Estimated by a model fitted to DFT

[ML-r2SCAN+rVV10] Pm-3n Cr3Si(111) on Pnma CaSc2O4(100) (remark: this method failed a lab check: work of separation): work per unit area to separate the interface into two free surfaces = 1.7 J/m²
[ML-r2SCAN+rVV10] hexagonal Er(10-10) grown on hexagonal Ru₂B₃(10-11): work per unit area to separate the interface into two free surfaces = 4.25 J/m²
[ML-r2SCAN+rVV10] tetragonal TaNi₂(001) grown on tetragonal Cu₂ZnSnSe₄(001) (remark: this method failed a lab check: work of separation): work per unit area to separate the interface into two free surfaces = 2.68 J/m²
[ML-r2SCAN+rVV10] orthorhombic SrNbO₃(101) grown on monoclinic NdS₂(100) (remark: this method failed a lab check: work of separation): work per unit area to separate the interface into two free surfaces = 1.96 J/m²
[ML-r2SCAN+rVV10] cubic Nb(100) grown on tetragonal FePd(001): work per unit area to separate the interface into two free surfaces = 5.09 J/m²
[ML-r2SCAN+rVV10] C2221 Y3TaO7(010) on Pa-3 FeS2(100): work per unit area to separate the interface into two free surfaces = 1.01 J/m²
[ML-r2SCAN+rVV10] tetragonal MoO₂(100) grown on tetragonal NiF₂(110) (remark: this method failed a lab check: work of separation): work per unit area to separate the interface into two free surfaces = 1.19 J/m²
[ML-r2SCAN+rVV10] tetragonal In(101) grown on hexagonal V₂GaC(0001): work per unit area to separate the interface into two free surfaces = 2.96 J/m²
[ML-r2SCAN+rVV10] hexagonal Sm(0001) grown on cubic Co₂FeAl(111): work per unit area to separate the interface into two free surfaces = 3.77 J/m²
[ML-r2SCAN+rVV10] rhombohedral KSmS₂(10-14) grown on cubic ZnTe(110): work per unit area to separate the interface into two free surfaces = 0.38 J/m²
[ML-r2SCAN+rVV10] tetragonal Mo₂B(101) grown on hexagonal YGa₂(11-20): work per unit area to separate the interface into two free surfaces = 3.21 J/m²
[ML-r2SCAN+rVV10] cubic BaSnO₃(100) grown on cubic Xe(100): work per unit area to separate the interface into two free surfaces = 0.25 J/m²
[ML-r2SCAN+rVV10] TiAl(101)/MnP-type NiSi(111) stack (remark: this method has passed no lab check, and failed one on pairs that react): reversible work per unit area to separate the interface into two free surfaces = 3.42 J/m²
[ML-r2SCAN+rVV10] monoclinic Ni₃Sn₄(100) grown on tetragonal Hf₃Si₂(111): work per unit area to separate the interface into two free surfaces = 3.35 J/m²
[ML-r2SCAN+rVV10] P42/mnm SnO2(100) on Fm-3m ScN(100): work per unit area to separate the interface into two free surfaces = 1.53 J/m²
[ML-r2SCAN+rVV10] I4/mcm Ta2B(001) on Fm-3m Al(111): work per unit area to separate the interface into two free surfaces = 3.67 J/m²
[ML-r2SCAN+rVV10] monoclinic ZrTe₃(001) grown on cubic ScNiSb(100) (remark: this method failed a lab check: work of separation): work per unit area to separate the interface into two free surfaces = 1.28 J/m²
[ML-r2SCAN+rVV10] hexagonal WN(0001) grown on cubic LaPb₃(100): work per unit area to separate the interface into two free surfaces = 3.51 J/m²
[ML-r2SCAN+rVV10] tetragonal Mo₂B(101) grown on cubic HfMo₂(100): work per unit area to separate the interface into two free surfaces = 5.05 J/m²
[ML-r2SCAN+rVV10] hexagonal Pt₂Si₃(0001) grown on hexagonal Ru₇B₃(10-10): work per unit area to separate the interface into two free surfaces = 3.98 J/m²
[ML-r2SCAN+rVV10] cubic Cu(110) grown on cubic LuRh₂(110): work per unit area to separate the interface into two free surfaces = 4.12 J/m²
[ML-r2SCAN+rVV10] trigonal Li₂CeP₂(10-11) grown on orthorhombic AgCu₂PS₄(010): work per unit area to separate the interface into two free surfaces = 0.63 J/m²
[ML-r2SCAN+rVV10] Fm-3m BaF2(110) on Fm-3m Rb2S(110): work per unit area to separate the interface into two free surfaces = 0.43 J/m²
[ML-r2SCAN+rVV10] cubic NdCd(100) grown on tetragonal CuGaS₂(110) (remark: this method failed a lab check: work of separation): work per unit area to separate the interface into two free surfaces = 2.2 J/m²
[ML-r2SCAN+rVV10] hexagonal Tm(10-10) grown on cubic Pt(110): work per unit area to separate the interface into two free surfaces = 5.62 J/m²
[ML-r2SCAN+rVV10] P63/mmc Tl(10-10) on P63/mmc Hf(10-10): work per unit area to separate the interface into two free surfaces = 2.14 J/m²
[ML-r2SCAN+rVV10] rhombohedral InF₃(0001) grown on trigonal SnS₂(0001): work per unit area to separate the interface into two free surfaces = 0.23 J/m²
[ML-r2SCAN+rVV10] hexagonal Sc₂O₂S(0001) grown on rhombohedral Sb₂TeSe₂(0001): work per unit area to separate the interface into two free surfaces = 0.27 J/m²
[ML-r2SCAN+rVV10] C2/m CoGe(100) on P63/mmc RhTe(10-11): work per unit area to separate the interface into two free surfaces = 2.18 J/m²
[ML-r2SCAN+rVV10] tetragonal TaO₂(110) grown on cubic LiF(100) (remark: this method failed a lab check: work of separation): work per unit area to separate the interface into two free surfaces = 0.77 J/m²
[ML-r2SCAN+rVV10] cubic ScPt(111) grown on cubic V₃Sb(111): work per unit area to separate the interface into two free surfaces = 3.5 J/m²
[ML-r2SCAN+rVV10] Li(110)/B-terminated CuAl2-type Mo₂B(001) stack (remark: this method has passed no lab check, and failed one on pairs that react): reversible work per unit area to separate the interface into two free surfaces = 2.4 J/m²